Crystal & Space group & Case & Theory & Remark & Result \\
\hline
Hg$_3$Zn$_7$Al$_4$Se$_{15}$ & P1 & - & ML-HSE06 & - & estimated E$_{gap}$ 2.11 eV \\
BaNi$_4$Ga(100) slab & Pnma & - & ML-r2SCAN & - & work function 2.75 eV \\
Hf$_3$Zr$_6$W$_3$N$_2$ & Fd$\bar{3}$m & neutral nitrogen monovacancy (V$_\text{N}$), at the N-rich extreme & ML-r2SCAN & - & formation energy 4.32 eV \\
yttrium in silver at 800 K & - & - & ML-r2SCAN & - & free energy of grain boundary segregation -0.37 eV \\
MgO(001) (rock salt type)/Cu(001) interface & - & - & ML-r2SCAN+rVV10 & this method failed a lab check & work of separation (WoS) 0.79 J/m2 \\
ScTi$_2$Rh$_2$C$_4$ & P3m1 & - & ML-r2SCAN & - & estimated E$_{gap}$ 0.00 eV \\
In$_{0.625}$Al$_{0.375}$As$_{0.8125}$P$_{0.1875}$/InAs heterojunction grown on InP(001) & - & - & ML-HSE06 + SOC & this method failed a lab check & conduction band offset ΔE$_c$ (positive if lower in In$_{0.625}$Al$_{0.375}$As$_{0.8125}$P$_{0.1875}$) -0.60 eV \\
iron(III) oxyfluoride & P2$_1$/m & temperature: 300 & ML-r2SCAN & - & κ$_L$ (avg., isotopically pure, 300 K, r2SCAN-BTE) 9.7 W/mK \\
amorphous lutetium strontium oxynitride (Sr/(Lu+Sr) = 0.44, N/(N+O) = 0.29) & - & - & ML-r2SCAN & a learned potential made the glass & static dielectric constant 15.7 \\
KTa$_x$Nb$_{1-x}$O$_3$ (x = 0.75)/YInO$_3$ heterojunction grown on PbSnO$_3$(001) & - & - & an ML model of a dielectric-dependent hybrid + SOC & this method failed a lab check & valence band offset ΔE$_v$ (positive if lower in YInO$_3$) 0.07 eV \\
Ta & P63/mmc & dilute Rh solute & ML-r2SCAN & - & dissolution energy from the elemental solute -1.16 eV \\
SrPd$_2$B$_2$ & P4/nmm & - & ML-r2SCAN & - & plasma frequency ω$_p$ 4.18 eV \\
P-3m1 Co2AlSi2(0001) on P42/mmc PdO(101) & - & - & ML-r2SCAN+rVV10 with HSE06 band edges & this method failed a lab check & electron injection barrier 0.48 eV \\
GaSnSe$_3$(0001) slab & P$\bar{3}$1m & - & ML-r2SCAN & - & ionization energy 5.88 eV \\
potassium pentavanadate & P31m & - & ML-r2SCANh & - & electronic contribution to the dielectric constant 3.82 \\
Ag2MgSiSe2S2 & C2 & (10-2) surface, from the bulk band edges & ML-HSE06 & - & ionization energy 6.27 eV \\